Properties predicted by machine learning for possibly hypothetical materials (not simulated directly)

## InWO4 (space group Cmmm), indium–tungsten anti-site defect pair, charge: 0
ML-r²SCAN+U results
energy to exchange two nearby atoms: 1.2 eV

## Ba2LaGaS5 (space group Pmn21), S and Ba on each other's sites, charge: 0
ML-r²SCAN+rVV10 results
energy to exchange two nearby atoms: 4.7 eV

## InFe3O6 (space group P-1), iron–indium anti-site defect pair, charge: 0
ML-r²SCAN results
energy to exchange two nearby atoms: 0.6 eV

## Ti3GeOs2Ru2 (space group Pm-3m), germanium–titanium anti-site defect pair, charge: 0
ML-r²SCAN results
energy to exchange two nearby atoms: 0.8 eV

## CaMg4In2 (space group P4_2/mnm), indium–calcium anti-site defect pair, charge: 0
ML-r²SCAN+rVV10 results
energy to exchange two nearby atoms: 1.8 eV

## Ba3Ca4Ag3Au4 (space group Amm2), gold–silver anti-site defect pair, charge: 0
ML-r²SCAN results
energy to exchange two nearby atoms: 0.0 eV

## ordered ZnS0.5Se0.5 (space group P3m1), sulfur–zinc anti-site defect pair, charge: 0
ML-r²SCAN+rVV10 results
energy to exchange two nearby atoms: 6.5 eV

## Zr5Mg4 (space group I4/m), Zr and Mg on each other's sites, charge: 0
ML-r²SCAN results
energy to exchange two nearby atoms: 0.5 eV

## Mn2NiSc5 (space group I4/mmm), nickel–scandium anti-site defect pair, charge: 0
ML-r²SCAN results
energy to exchange two nearby atoms: 1.7 eV

## Ti10ReBi2B6 (space group P6/mmm), B and Re on each other's sites, charge: 0
ML-r²SCAN results
energy to exchange two nearby atoms: 2.6 eV

## Li2BaRuSi (space group P4/nmm), lithium–ruthenium anti-site defect pair, charge: 0
ML-r²SCAN results
energy to exchange two nearby atoms: 1.2 eV

## Cu2BeGeTe4 (space group I-42m), copper–beryllium anti-site defect pair, charge: 0
ML-r²SCAN results
energy to exchange two nearby atoms: 0.0 eV

## LaVO4 (space group P2_1/m), vanadium–lanthanum anti-site defect pair, charge: 0
ML-r²SCAN+rVV10 results
energy to exchange two nearby atoms: 5.2 eV

## MnMg2 (space group Pnma), Mn and Mg on each other's sites, charge: 0
ML-r²SCAN results
energy to exchange two nearby atoms: 0.3 eV

## Rb2CuVSe4 (space group Fddd), Cu and V on each other's sites, charge: 0
ML-r²SCAN+rVV10 results
energy to exchange two nearby atoms: 2.1 eV

## Cu6HfO8 (space group Fm-3m), hafnium–copper anti-site defect pair, charge: 0
ML-r²SCAN results
energy to exchange two nearby atoms: 1.8 eV

## LaGaO3 (space group P4/mbm), gallium–lanthanum anti-site defect pair, charge: 0
ML-r²SCAN+rVV10 results
energy to exchange two nearby atoms: 5.3 eV

## BaYO(BO3) (space group Pnma), Ba and Y on each other's sites, charge: 0
ML-r²SCAN results
energy to exchange two nearby atoms: 1.8 eV

## Cu2Ni3Ag (space group C2/m), copper–nickel anti-site defect pair, charge: 0
ML-r²SCAN results
energy to exchange two nearby atoms: -0.3 eV

## YOF (space group Fddd), fluorine–oxygen anti-site defect pair, charge: 0
ML-r²SCAN results
energy to exchange two nearby atoms: 0.6 eV

## TiV14Cr (space group Cmmm), Ti and Cr on each other's sites, charge: 0
ML-r²SCAN results
energy to exchange two nearby atoms: -0.2 eV

## CoHgS2 (space group P3m1), Hg and Co on each other's sites, charge: 0
ML-r²SCAN results
energy to exchange two nearby atoms: 0.4 eV

## YRhBe4 (space group Pbam), beryllium–rhodium anti-site defect pair, charge: 0
ML-r²SCAN results
energy to exchange two nearby atoms: 1.1 eV

## LaSmSiO5 (space group P-1), silicon–samarium anti-site defect pair, charge: 0
ML-r²SCAN results
energy to exchange two nearby atoms: 4.9 eV

## Zr2Ir3Mg5 (space group Ibam), magnesium–iridium anti-site defect pair, charge: 0
ML-r²SCAN results
energy to exchange two nearby atoms: 1.6 eV

## Mn2Ta2O7 (space group C2/m), Ta and Mn on each other's sites, charge: 0
ML-r²SCAN results
energy to exchange two nearby atoms: 2.0 eV

## Mn2Ba5 (space group P4/mbm), barium–manganese anti-site defect pair, charge: 0
ML-r²SCAN results
energy to exchange two nearby atoms: 1.4 eV

## ZrPtCu (space group I4mm), platinum–copper anti-site defect pair, charge: 0
ML-r²SCAN results
energy to exchange two nearby atoms: 0.7 eV

## Ti4Pt5Al (space group P4/m), aluminum–platinum anti-site defect pair, charge: 0
ML-r²SCAN results
energy to exchange two nearby atoms: 1.0 eV

## Mg3Pd (space group P6_3cm), palladium–magnesium anti-site defect pair, charge: 0
ML-r²SCAN results
energy to exchange two nearby atoms: 1.4 eV

## Ti3N4 (space group P6_3/m), nitrogen–titanium anti-site defect pair, charge: 0
ML-r²SCAN results
energy to exchange two nearby atoms: 8.6 eV

## CrFeMoO7 (space group P-1), molybdenum–iron anti-site defect pair, charge: 0
ML-r²SCAN+U results
energy to exchange two nearby atoms: 2.2 eV